Machine-learning estimates, not calculations

rhombohedral RbPrSe<sub>2</sub>(0001) deposited on cubic CuI(111)B
functional: estimated r2SCAN+rVV10
work of separation W<sub>sep</sub>: 0.49 J m⁻²